Machine-learning estimates, not calculations

At the estimated r2SCAN+rVV10 level, Fm-3m Al(100) on P4/mmm PdHg(101) shows an ideal work of separation of 2.55 J/m². At the estimated r2SCAN+rVV10 level, a film of P6₃/mmc V₂AlC(101̄0) on I4₁/amd Sn(101) shows an ideal work of separation of 1.76 J/m².